Estimated by a model fitted to DFT

## RuAl(110) on a CsAuCl3(112) substrate
estimated r2SCAN+rVV10 results
remark: this method failed a lab check: work of separation
interfacial work of separation: 1.5 J m-2

## Fm-3m Al(111) on P63/mmc CaIn2P2(0001)
estimated r2SCAN+rVV10 results
remark: this method failed a lab check: work of separation
interfacial work of separation: 1.55 J m-2

## MgPd(111) on an YbHg(111) substrate
estimated r2SCAN+rVV10 results
interfacial work of separation: 2.39 J m-2

## BeF2(10-10) on a CoO(100) substrate
estimated r2SCAN+rVV10 results
interfacial work of separation: 1 J m-2